Estimated by a model fitted to DFT

We ran estimated r2SCAN+rVV10 on NiSi₂ (110)/W₂B (001) and found that its separation work is 4.47 J m⁻².

When K₂PtCl₆ (111)/CaMg₂N₂ (0001) is calculated with estimated r2SCAN+rVV10, the separation work is 0.7 J m⁻².

We ran estimated r2SCAN+rVV10 on Cs₂O (101̄4)/CsPbCl₃ (110) and found that its separation work is 0.71 J m⁻².

We ran estimated r2SCAN+rVV10 on LaB₆ (111)/CoSn (0001) and found that its separation work is 2.66 J m⁻².